crystal  space group  case  method  remark  result
Ga4GeO8  C2/m  Al at the Ge position  ML-HSE06  further charges may be stable  acceptor ionization energy (0/-1) 1.0 eV
TiAl3(101) on top of Co2MnAl(110), lattice match 3  -  -  ML-r2SCAN+rVV10  this method failed a lab check  interfacial work of separation 4.0 J/m^2
Ag(111) on top of YGe(010)  -  -  ML-r2SCAN+rVV10  this method failed a lab check  interfacial work of separation 1.8 J/m^2
La3Y on amorphous Al2O3  -  -  ML-r²SCAN  a learned potential made the glass  unrelaxed Wad 3.4 J/m^2
CSe3Ti4  Cmmm  -  ML-r²SCAN  -  E_f -1.2 eV per atom
Al0.625Ga0.375As0.1875Sb0.8125/Hg0.0625Mg0.9375Se on In0.05Ga0.95As(001)  -  -  ML-HSE06+SOC  this method failed a lab check  conduction band discontinuity ΔEc (positive if higher in the second layer) -0.1 eV
Al4Fe16Rh3Ru  P-43m  -  ML-r²SCAN  -  electron-phonon resistivity at 300 K 34 μΩ-cm
SrAl2O4  P21  -  ML-r²SCAN  -  electronic contribution to the dielectric constant from r2SCAN 2.8